Ga2CoNi (001) [P4/mmm] | ML-DFT (r2SCAN) | E_vac − EF: 4.34 eV
RbPO2 [Pbcm] | ML-hybrid DFT (HSE06) | ion-clamped dielectric constant: 2.50
dicobalt silicide (001)/Sr3As4(110) interface | ML-r2SCAN+rVV10 (remark: this method failed a lab check) | ideal work of separation (W_sep): 1.95 J m⁻²
Bi5Mg5Sb [P3m1] | ML-r2SCAN+rVV10 | bulk modulus B0: 39.6 GPa
Y3Ag4AlS8 [R-3m] | ML-r2SCAN+rVV10 | hole mass: 0.64 mₑ
MgCN2 (magnesium cyanamide) [R-3m], silicon-for-nitrogen substitution | ML-r2SCAN with HSE06 band edges (remark: further charges may be stable) | (+1/0) donor level above the valence band: 2.18 eV
FeZnAgF6 [C2], at T = 300 K | ML-r2SCAN+U | isotopically pure lattice thermal conductivity: 1.28 W m-1 K-1
MnSb2Se4 [C2/m] | ML-hybrid DFT (HSE06) | estimated band gap: 1.32 eV
LiTl(110)/InGaP2(100) [zincblende (110)] interface | ML-r2SCAN+rVV10 (remark: this method failed a lab check) | ideal work of separation (W_sep): 1.21 J m⁻²
AgBaP (10-10) [P63/mmc], from the bulk band edges | ML-hybrid DFT (HSE06) | ionization potential: 3.15 eV
ordered In0.25Al0.75N [Pmn21], neutral nitrogen vacancy defect, nitrogen-rich environment | ML-DFT (r2SCAN) | E_f: 4.37 eV
SnWTi7O [Pm] | ML-DFT (r2SCAN) | estimated band gap: 0.00 eV
CuZn(110) on TiO2-ended BaTiO3(001) (cubic perovskite structure) | ML-r2SCAN+rVV10 with HSE06 band edges | Schottky barrier Φn: 0.04 eV
VTl3Se4 [I-43m], Se_Tl + Tl_Se antisite pair, charge: 0 | ML-r2SCAN+rVV10 | ΔE for site exchange of a nearby atom pair: 2.68 eV
SnCa6K2B2P2O9 (010) [P-1], from the bulk band edges | ML-hybrid DFT (HSE06) | ionization potential: 2.99 eV
SnS (tin(II) sulfide) [P63/mmc], (20-21)-oriented surface | ML-DFT (r2SCAN) | E_vac − EF: 4.17 eV
TlYCdTe3 [Cmcm], (110) surface, from the bulk band edges | ML-DFT (r2SCAN) | ionization potential: 4.72 eV
InVO4 (indium vanadate) [I41/a], vanadium-on-indium antisite, under the most favorable growth conditions for the defect | ML-r2SCAN with HSE06 band edges (remark: further charges may be stable) | defect formation enthalpy with the Fermi energy at midgap: 0.57 eV
Ga4Sr5 [C2/m] | ML-hybrid DFT (HSE06) | estimated band gap: 0.00 eV
niobium disulfide/1L-ZrS2 contact | ML-r2SCAN+rVV10 with HSE06 band edges (remark: this method failed a lab check) | Schottky barrier Φn: 1.13 eV
ZnYCsO3 [Cmcm], oxygen vacancy defect | ML-DD-RSH-CAM (remark: further charges may be stable) | (+1/0) donor level above the valence band: 4.01 eV
ZnSiN2 (zinc silicon nitride) [Pna21], aluminum-for-zinc substitution | ML-r2SCAN with HSE06 band edges (remark: further charges may be stable) | (0/−1) acceptor level above the valence band: 4.76 eV
In2GeS4 [C2/m] | ML-DFT (r2SCAN) | bulk modulus B0: 57 GPa
HfCeO4 [I41md] | ML-r2SCAN+U (remark: without LO-TO splitting) | highest Γ-point phonon frequency: 705 cm^-1
amorphous SiO2-B2O3-MgO (22.7 mol% B2O3 and 9.8 mol% MgO, balance SiO2) | ML-r2SCAN+rVV10 (remark: a learned potential made the glass) | Young's modulus: 49.6 GPa
amorphous SiO2–HfO2 dielectric stack incorporating a layer of Ra–Nb–O with cation fractions of 75% Ra and 25% Nb | ML-DFT (r2SCAN) (remark: a learned potential made the glass; this method failed a lab check; the HfO2 is largely crystalline) | ΔVT: -0.990 V
SrTi4C5 [R-3m], (01-18) surface | ML-DFT (r2SCAN) | E_vac − EF: 3.34 eV
Tl2Ta3NbO11 [C2/c] | ML-hybrid DFT (HSE06) | ion-clamped dielectric constant: 5.26
CdV2O6 (cadmium metavanadate) [P-3] | ML-HSE06, on the structure from r2SCAN+U | high-frequency dielectric constant (HSE06): 5.39
NbTcCrO6 [P42nm] | ML-r2SCAN+U | estimated band gap: 1.18 eV
CePbLi2Se4 (111) [P2/m] | ML-DFT (r2SCAN) | surface energy per unit area: 0.32 J m⁻²
ordered Ba0.5Ca0.5B2C2 [P4/nbm] | ML-DFT (r2SCAN) | hole mass: 0.57 mₑ